These calculated values have been blurred a little, so none is exact.

For the binding energy (positive if they attract) (between neutral defects) for the tin-silicon pair (Sn_{Si}–Siᵢ) in diamond cubic silicon (Fd-3m), the approximate HSE06 value is about -0.39 eV.
Entry for the In₀.₅₆₂₅Al₀.₄₃₇₅As₀.₅₆₂₅P₀.₄₃₇₅–InP heterointerface, strained to InP (001): approximate HSE06 with spin–orbit coupling electron barrier from the first layer into the second = about -0.4 eV.
The predicted segregation energy from the bulk for In_Ge at the a-Ti₀.₅₀(Si,Ge)0.50/Si₀.₅Ge₀.₅ contact (plane 3, site 3, 2 Ge + 2 Si neighbours, sample 10), using approximate HSE06 with spin–orbit coupling, is about -0.60 eV.
The table lists the approximate HSE06 binding energy (positive if they attract) (between neutral defects) for the carbon-scandium pair (CN–ScAl) in wurtzite aluminum nitride (P6₃mc) as about 0.95 eV.
This section concerns an amorphous Ti₀.₅₀Si₀.₅₀ contact on Si (sample 1) with As in place of the Si atom at site 1 in the film (adjacent to 4 Ti and 1 Si), whose shift of the electron barrier in approximate HSE06 (VASP, unrelaxed, k points: 2) is about 0.00 eV.
With approximate HSE06, the migration barrier (along [0 0 1]) for migration of the copper interstitial in tin dioxide (P4₂/mnm, rutile, q = +1) is about 0.32 eV.
Method: approximate r2SCAN+rVV10 with HSE06 band edges; property: hole barrier; structure: the fluorite-type PtIn₂ (111)/orthorhombic Sb₂Se₃ (100) interface (remark: this method failed a lab check: a barrier's change between two metals on one substrate); value: 0.6 eV.
For an interfacial Zn_Ge or Zn_Si defect in the Si₀.₇₅Ge₀.₂₅/Si(001) heterostructure (1.69×10¹⁴ per cm²) (remark: the alloy is an ordered stand-in), the segregation energy (from the interior of Si0.75Ge0.25) expected from approximate HSE06 is 0.0 eV.
